Output of a DFT surrogate for materials that may not exist.

Calculations on orthorhombic PtCu5Ga6 [Immm] with ML-r²SCAN yield a minimum unscreened plasma energy over polarizations of 5.9 eV. Calculations on rhombohedral Ca8Sr6Pt [R-3] with ML-r²SCAN yield an elastic anisotropy index Aᵁ of 4. Calculations on substitutional oxygen on the sulfur site in rhombohedral ordered CdS0.25Se0.75 [R3m] (in the growth that favours it most) with ML-r²SCAN+rVV10 with HSE06 band edges (remark: further charges may be stable) yield a formation energy E_f of the defect with charge -1 for a Fermi level at the top of the valence band of 3.3 eV. With ML-r²SCAN, we obtain for orthorhombic Sc2ZrO5 [Pnma] an energy offset of the second conduction band from the first of 0.2 eV. With ML-r²SCAN, we obtain for hexagonal AlV4SiB12 [P-6m2] an interband ε2 at 3 eV of 14. Calculations on V3Mn2Al [Cmmm] with ML-r²SCAN yield a resistivity–mean free path product along the worst axis of 24 ×10⁻¹⁶ Ω m². With ML-r²SCAN+rVV10, we obtain for monoclinic YNbO4(010) grown on orthorhombic Ta5B6(010) a d_min (film–substrate) of 1.9 angstrom. With ML-r²SCAN with spin–orbit coupling, we obtain for tetragonal Ga2AsTe4 [P4/nnc] a valence-band spin splitting of 0.0 meV. With ML-r²SCAN+U, we obtain for monoclinic CsMnV2Te7 [P21/c] a Curie-Weiss temperature θCW of 265 K. With ML-r²SCAN+rVV10, we obtain for hexagonal Sc3Co2In4 [P-6] a cohesive energy of 4.1 eV per atom. Calculations on orthorhombic SrAg2HfF8 [Pmmm] with ML-r²SCAN yield an estimated slope of Eg versus the natural logarithm of volume of 0.1 eV. Calculations on trigonal BSiS3 [P-31m] with ML-r²SCAN and r²SCAN+rVV10 yield a below-bandgap Fresnel reflectance of 0.17.